# Output of a DFT surrogate (not calculations)

When MgAlF$_{5}$ (No. 4) is calculated with ML-DFT-r2SCAN, the ΔH$_{f}$ is -3.80 eV/atom.

We ran ML-DFT-r2SCAN on Rh$_{5}$Sn$_{3}$ (No. 55) and found that its ΔH$_{f}$ is -0.39 eV/atom.

We ran ML-r2SCAN+rVV10 on Ag$_{15}$Cd$_{8}$MoSi$_{8}$Te$_{8}$Se$_{24}$ (No. 1) and found that its ΔH$_{f}$ is -0.31 eV/atom.

When MgGa2GeP4 (I-42m) is calculated with ML-r2SCANh, the ΔH$_{f}$ is -0.47 eV/atom.